A machine-learned model estimated all of the following values to approximate the stated functional; they are not calculations or measurements. Some random noise has been added.

If estimated DFT (r2SCAN) is used for the Pb(111)-on-Hf-terminated HfB₂(0001) interface carrying Ti impurities at 6.5e14 cm⁻² (remark: not checked against measurements), the resulting work of separation is 2.8 J m-2.
Q: What is the estimated hybrid DFT (HSE06) pairing energy (> 0 is attractive) for neutral pair from neutral constituents for the P–S complex (P(O)–S(i)) in hafnium zirconium oxide HfZrO4 (Pc, an ordered alloy)? A: 1.37 eV.
Here the complex binding energy for neutral pair from neutral constituents (energy cost of separating the pair) for As replacing Te complexed with a vacant Te site in cubic TeZn is given by estimated hybrid DFT (HSE06) as 1.8 eV.
In the estimated hybrid DFT (HSE06) description of V<sub>Ga</sub>-Mo<sub>i</sub> in zinc blende GaP, the binding energy (positive if they attract) (between neutral defects) is 4.68 eV.
For the relaxed film-substrate work of separation for the interface between Ta(110) and NaCl(001) containing O at a coverage of 0.85 ML (remark: not checked against measurements), the estimated DFT (r2SCAN) value is about 0.1 J m-2.
The estimated DFT (r2SCAN) value of the work of separation (relaxed separated slabs minus the joined interface, per unit area, with the impurity on its preferred side) for an interface holding 11.7 atoms/nm² of H between Ag(111) and C49-structured TiSi₂(111) (remark: not checked against measurements) is 0.8 J m-2.
Estimated hybrid DFT (HSE06) predicts the binding energy E_b (neutral defects, isolated defects minus complex) for Y on Hf's site next to interstitial Zn in HfSiO4 (I41/amd) to be about 6.3 eV.
The estimated r²SCAN+rVV10 data give the relaxed work of separation (cost per unit area of detaching the film, with the impurity on the more favourable face) for the Os(0001)/Ta₂C(011̄2) junction incorporating B at 5.5 atoms per nm² (remark: this method has passed no lab check, and failed one on pairs that react) as 5.4 J m-2.
With exchange and correlation described by estimated r²SCAN+rVV10, the work of separation for Ru(0001) in contact with LaAlO₃(101̄0) across an interface containing B at a dose of 6.4e14 cm^-2 (remark: this method failed a lab check: a work of adhesion's change between two substrates) is 2.2 J m-2.
Note on a complex of Sr-site Cu and Sr-site W in tetragonal SrTiO₃ (I4/mcm): E_bind (neutral defects, energy cost of separating the pair) with estimated hybrid DFT (HSE06) is about 3.0 eV.
When Cu(001) bonded to TaSi₂(0001) with Mn at 10.2 atoms per nm² in between (remark: not checked against measurements) is treated with estimated DFT (r2SCAN), the work of separation is 3.5 J m-2.
Within the estimated r²SCAN+rVV10 approximation, the work of separation after relaxation for a layer of CoAl(110) on a substrate of WSi-terminated W₅Si₃(110) with 9.7 atoms/nm² of N sandwiched between them (remark: this method has passed no lab check, and failed one on pairs that react) takes the value 2.7 J m-2.
The predicted Eb for neutral defects (energy cost of separating the pair) for interstitial Nb next to interstitial N in ceria (CeO₂), using estimated hybrid DFT (HSE06), is 2.6 eV.
Result for a single Zn interstitial at the Si(100) face beneath a layer of ScNiSi (remark: an idealized interface), estimated DFT (r2SCAN) level, segregation energy (negative when the best interface site is more stable than a site inside the semiconductor): -1.9 eV.
Q: What is the estimated hybrid DFT (HSE06) sequential binding energy (energy with which the preformed neutral cluster holds one further neutral interstitial) for Si containing interstitial H attached to the Be3V cluster? A: 3.1 eV.
The estimated hybrid DFT (HSE06) prediction for the pair binding energy (energy released on pairing) for neutral pair from neutral constituents of the (Cu_Mo–Vac_S) defect complex in 2H-molybdenum(IV) sulfide (P63/mmc, hexagonal) is 2.13 eV.
In estimated r²SCAN+rVV10, the relaxed work of separation (impurity left on the energetically preferred surface) associated with baddeleyite-structured HfO₂(1̄11) coated with Pd(001), with 2.3 atoms/nm² of F at the boundary (remark: this method failed a lab check: a work of adhesion's change between two substrates) is about 1.45 J m-2.
